ML-hybrid DFT (HSE06) predicts that amorphous Se64Sr36 oxide (remark: a learned potential made the glass) has an estimated E_gap (incl. tail states) of 4.4 eV.
ML-DFT (r2SCAN) gives the interface between GaW and ZrO2, with 2 O/nm² at the interface (remark: a learned potential made the glass; this method failed a lab check) a Φm,eff of 4.2 eV.